Task: estimate the ML-r²SCAN with HSE06 band edges result for lanthanum at the strontium position in SrBe₄O₅ (No. 14) (in the growth that favours it most) (remark: further charges may be stable).
Answer: formation energy for EF in the middle of the band gap -0.71 eV

Q: What does ML-r²SCANh give for Sr₄Hf₄Se₉S₃ (No. 14)?
A: The high-frequency dielectric constant is 6.98.

Task: estimate the ML-r²SCAN+U result for WCr₂O₆(101) surface (No. 136).
Answer: E_surf 1.66 J/m^2

Q: What does ML-r2SCAN give for Mg₂ZnSe₂S (No. 4)?
A: The conduction-band effective mass is 0.220 m0.

Task: estimate the ML-r²SCAN+rVV10 result for non-crystalline 55Nb₂O₅-45Y₂O₃ (mol%) (remark: a learned potential made the glass).
Answer: mass density 5.01 g cm⁻³

Task: estimate the ML-r2SCAN result for LaCdAsO (No. 129).
Answer: ε∞ (r2SCAN) 9.1

Q: What does ML-r²SCAN+rVV10 give for LaNpTlS₃Cl₂ (No. 2)?
A: The effective mass of holes is 4.4 m0.

Task: estimate the ML model of the study of adsorption in HSE06 (starting from r²SCAN's structures) result for the (001) surface of K2GaF5 (Pnma).
Answer: ΔE_ads(CO) at the HSE06 level -0.03 eV

Q: What does ML-r2SCAN give for paired Ni-on-Zr and Zr-on-Ni antisites in Zr₈Ni₂₁ (No. 2) (charge: 0)?
A: The close anti-site pair energy is 1.75 eV.

Task: estimate the ML-PBEsol result for a neutral sodium monovacancy in Na₅Ti₁₅SiPb₁₀ (No. 194) (Na-rich).
Answer: formation energy 0.63 eV

Q: What does ML-r2SCAN give for non-crystalline 60Nb₂O₅-27.2SiO₂-12.8SnO₂ (mol%) (remark: a learned potential made the glass)?
A: The static relative permittivity εr is 17.0.

Task: estimate the ML-r²SCAN+rVV10 result for LaYSe₃ (No. 59).
Answer: effective mass of holes 0.63 m0